Surrogate-model predictions

Fm-3m ScB12(110)/Fm-3m PbS(110) interface by ML-estimated r²SCAN+rVV10 (remark: this method failed a lab check: work of separation) -> work of separation per unit area 1.84 J m⁻²